Surrogate-model predictions

{"formula": "NdTe(100)/TiS₂(0001) interface", "xc": "surrogate r2SCAN+rVV10", "remark": "this method failed a lab check: work of separation", "interfacial work of separation [J/m^2]": 1.24}
{"formula": "Im-3m Na(100) on Pbam Ru5Si3(010)", "xc": "surrogate r2SCAN+rVV10", "interfacial work of separation [J/m^2]": 1.61}